Task: estimate the ML-r2SCAN meta-GGA result for the (111) face of Zr-Ti-Cr compound Zr4Ti7Cr50 (space group No. 123).
Answer: specific surface energy 2.3 J/m²

Task: estimate the ML-r2SCAN+U result for the neutral O vacancy in lithium cadmium oxide Li4CdO3 (space group No. 44) (O-rich).
Answer: ΔE_f 4.0 eV

Q: What does ML-r2SCAN meta-GGA give for the Hf-Co-Sn compound HfCo2Sn2 (space group No. 191)?
A: The bulk resistivity at room temperature is 26 uOhm cm.

Task: estimate the ML-HSE06 hybrid DFT result for the Cu vacancy in Cu2CdGeSeS3 (space group No. 8) (remark: further charges may be stable).
Answer: (0/-1) level relative to the valence band maximum 0.1 eV

Task: estimate the ML-HSE06 on a learned potential's paths result for O vacancy migration in calcium strontium titanium oxide CaSrTi2O6 (space group No. 107) (ion charge: -2, path: the easiest).
Answer: activation energy for migration 0.5 eV

Q: What does ML-r2SCAN+rVV10 give for Pm-3m BaMoO3(100) on P-4m2 Ga2AsP(100) [zincblende (110)] (remark: this method failed a lab check)?
A: The ideal work of separation (W_sep) is 1.0 J/m².

Task: estimate the ML-r2SCAN+rVV10 with HSE06 band edges result for monolayer BiOBr/Cu(100) (remark: this method failed a lab check).
Answer: electron Schottky barrier -0.5 eV

Task: estimate the ML-r2SCAN+rVV10 result for the (210) face of barium hafnium sulfide BaHfS3 (space group No. 127).
Answer: ionization potential 5.6 eV

Q: What does ML-r2SCAN meta-GGA give for amorphous Al0.65Ta0.19Hf0.16O1.77 (remark: a learned potential made the glass)?
A: The static relative permittivity ε_r is 12.

Task: estimate the ML-HSE06 + spin-orbit coupling result for the In0.375Ga0.625As0.8125Sb0.1875–MgSe0.75Te0.25 heterointerface, (001) orientation, at the in-plane lattice constant of InP (remark: this method failed a lab check).
Answer: valence band offset ΔE_v (positive if lower in the second layer) 1.4 eV

Task: estimate the ML-r2SCAN with HSE06's shift result for amorphous Si34As24Ge13Se29 (remark: a learned potential made the glass; this method failed a lab check).
Answer: estimated optical band gap (Tauc) 1.3 eV

Task: estimate the ML-r2SCAN+rVV10 result for C8H10ZnN4O6S2 (space group No. 2).
Answer: estimated energy gap 3.1 eV

Q: What does ML-r2SCAN meta-GGA give for ZnSi2O5 (space group No. 55)?
A: The ε(0) is 12.

Task: estimate the ML-r2SCAN meta-GGA result for the Rh–Cu exchange defect in copper rhodium sulfide CuRh2S4 (space group No. 148) (charge: 0).
Answer: E_f (close antisite pair) 1.2 eV

Task: estimate the ML-r2SCAN meta-GGA result for the Ti-V-Mo compound Ti4V7Mo (space group No. 164).
Answer: bulk resistivity at room temperature 143 uOhm cm

Task: estimate the ML-r2SCAN+rVV10 with HSE06 band edges result for Al(001) on top of LaPO4(001).
Answer: electron Schottky barrier 2.6 eV

Q: What does ML-HSE06 hybrid DFT give for the potassium lutetium hafnium oxide KLu6Hf6O22 (space group No. 59)?
A: The estimated energy gap is 0.0 eV.

Task: estimate the ML-r2SCAN meta-GGA result for HfW2 on SiGe(110).
Answer: interface energy 0.4 J/m²

Q: What does ML-r2SCAN+rVV10 give for SrAl4Se7 (space group Pc)?
A: The electron effective mass m* is 0.4 m_e.

Q: What does ML-r2SCAN+rVV10 give for a film of Li(111) on Bi2Se3O10(110) (remark: this method failed a lab check)?
A: The ideal work of separation (W_sep) is 3.3 J/m².

Q: What does ML-r2SCAN meta-GGA give for amorphous Fe86Co8Ta6 (remark: a learned potential made the glass)?
A: The ΔE_f is 0.1 eV/atom.

Task: estimate the ML-r2SCAN+U, with HSE06's ε∞ result for FeUO4 (space group P21/c).
Answer: ε(0) 18

Task: estimate the ML-r2SCAN meta-GGA result for amorphous Si64Sc25Fe11 (remark: a learned potential made the glass).
Answer: ΔE_f -0.3 eV/atom

Q: What does ML-r2SCAN meta-GGA give for the Sc-Cu-Al compound ScCu2Al2 (space group No. 139)?
A: The G is 42 GPa.

Task: estimate the ML-r2SCAN meta-GGA result for the Ag-Zn-Al compound Ag3Zn2Al3 (space group No. 2).
Answer: estimated energy gap 0.0 eV

Q: What does ML-r2SCAN+rVV10 give for Zn3GeSb4(BF4)4F18 (space group P1)?
A: The formation energy is -2.7 eV/atom.

Task: estimate the ML-HSE06 + spin-orbit coupling result for the In0.5Ga0.5Sb–In0.5625Ga0.4375P heterointerface, (001) orientation, at the in-plane lattice constant of GaSb (remark: this method failed a lab check).
Answer: valence band offset ΔE_v (positive if lower in the second layer) 0.8 eV

Q: What does ML-r2SCAN meta-GGA give for LaSn3 on 6H-SiC(000-1)?
A: The interface energy is 1.5 J/m².

Task: estimate the ML-r2SCAN with HSE06 band edges result for O vacancy in CuSiO3 (space group Pnma) (remark: further charges may be stable).
Answer: (0/-1) level relative to the valence band maximum 3.6 eV

Q: What does ML-r2SCAN+rVV10 give for the indium tantalum niobium selenide In2Ta2NbSe6 (space group No. 155)?
A: The formation energy is -0.8 eV/atom.

Q: What does ML-r2SCAN+rVV10 give for amorphous Sb30Te45S25 (remark: a learned potential made the glass)?
A: The ΔE_f is -0.1 eV/atom.

Q: What does ML-r2SCAN meta-GGA give for the Mg-V-K compound MgVK6 (space group No. 123)?
A: The G is 3.8 GPa.